Crystal; Symmetry; Functional; Remark; Result
La2PtIn8; P4/mmm; ML-r²SCAN; -; transverse contraction ratio 0.275
YGa contact to H-terminated diamond(111); -; ML-r²SCAN with HSE06 band edges; this method failed a lab check; barrier height Φ_Bp 1.53 eV